Surrogate-model predictions

Compound; Space group; System; Method; Remark; Transition level above valence band (+2/0) [eV]
diamond-cubic Ge; Fd-3m; interstitial Na beside a Li interstitial; ML-estimated HSE06; shallow levels aren't counted; 0.62